According to ML-r2SCAN meta-GGA, tetragonal CrMn7N2 (space group P4/mmm, tetragonal) has a mean interband ε2 from 800 to 2500 nm of 20.3. At the ML-r2SCAN meta-GGA level, orthorhombic Ru5VMn2 (space group Pbam, orthorhombic) shows a mean interband ε2 from 800 to 2500 nm of 69.2. At the ML-r2SCAN meta-GGA level, Mg2RhAg (space group Fm-3m) shows a mean interband ε2 from 800 to 2500 nm of 23.3. According to ML-r2SCAN meta-GGA, orthorhombic Pd3RhNb12 (space group Pmmm, orthorhombic) has a mean interband ε2 from 800 to 2500 nm of 74.4. At the ML-r2SCAN meta-GGA level, orthorhombic Ga7Ru2La3 (space group Cmmm, orthorhombic) shows a mean interband ε2 from 800 to 2500 nm of 32.4. According to ML-r2SCAN meta-GGA, LaIr2In2 (space group I4/mmm) has a mean interband ε2 from 800 to 2500 nm of 28.4. At the ML-r2SCAN meta-GGA level, orthorhombic ZnIn3P2 (space group Imm2, orthorhombic) shows a mean interband ε2 from 800 to 2500 nm of 10.2. At the ML-r2SCAN meta-GGA level, tetragonal InAuPt6 (space group P-4m2, tetragonal) shows a mean interband ε2 from 800 to 2500 nm of 47.2.